Estimated by a model fitted to DFT

{"formula": "ZnO", "case": "Na–Li defect pair (Naᵢ–Liᵢ)", "xc": "ML-HSE", "binding energy of the complex (EF = Ev + Eg/2, energy cost of separating the pair) [eV]": -0.35}
{"formula": "monoclinic ZrO2", "sg": "P21/c", "case": "Li on Zr's site next to Y on Zr's site", "xc": "ML-estimated HSE", "binding energy of the complex (Li_Zr⁻ + Y_Zr⁻ → (Li_Zr-Y_Zr)²⁻, energy cost of separating the pair) [eV]": 0.3}
{"formula": "α-Al2O3", "sg": "R-3c", "case": "Be on Al's site next to Ge on Al's site", "xc": "ML-HSE", "binding energy of the complex (neutral defects, energy cost of separating the pair) [eV]": 5.48}
{"formula": "InGaZnO4", "sg": "P2/m", "case": "Al on In's site next to Y on In's site, an ordered alloy", "xc": "ML-predicted HSE", "binding energy of the complex (neutral defects, energy cost of separating the pair) [eV]": 0.09}
{"formula": "beta-Ga2O3", "sg": "C2/m", "case": "Ca on Ga's site next to Sn on Ga's site", "xc": "ML-HSE", "binding energy of the complex (EF = Ev + Eg/2, energy cost of separating the pair) [eV]": 0.42}
{"formula": "monoclinic HfO₂", "case": "Ta–P defect pair (Ta_Hf–P_Hf)", "xc": "estimated HSE", "binding energy of the complex (P_Hf³⁻ + Ta_Hf⁰ → (P_Hf-Ta_Hf)³⁻, energy cost of separating the pair) [eV]": 0.45}
{"formula": "C", "sg": "Fd-3m", "case": "Be on C's site next to interstitial Li", "xc": "ML-predicted HSE", "binding energy of the complex (EF = Ev + Eg/2, energy cost of separating the pair) [eV]": 3.87}
{"formula": "MgO", "case": "Zn–Ti defect pair (Zn_Mg–Ti_Mg)", "xc": "ML-estimated HSE", "binding energy of the complex (n-type limit, EF = Ec, energy cost of separating the pair) [eV]": 0.25}
{"formula": "zinc-blende ZnSe", "sg": "F-43m", "case": "Hf on Zn's site next to In on Zn's site", "xc": "surrogate HSE", "binding energy of the complex (neutral defects, energy cost of separating the pair) [eV]": 0.16}
{"formula": "A-type La₂O₃", "case": "Ga–C defect pair (Ga_O–C_O)", "xc": "estimated HSE", "binding energy of the complex (C_O⁺ + Ga_O⁰ → (C_O-Ga_O)⁺, energy cost of separating the pair) [eV]": 2.83}
{"formula": "GaP", "case": "P–C defect pair (Pᵢ–C_Ga)", "xc": "ML-HSE", "binding energy of the complex (C_Ga⁺ + Pᵢ⁰ → (C_Ga-Pᵢ)⁺, energy cost of separating the pair) [eV]": 1.74}
{"formula": "4H-SiC", "case": "Sb–Cl defect pair (Sb_Si–Cl_C)", "xc": "estimated HSE", "remark": "shallow levels aren't counted", "trap level Et − Ev (+/0) [eV]": 2.44}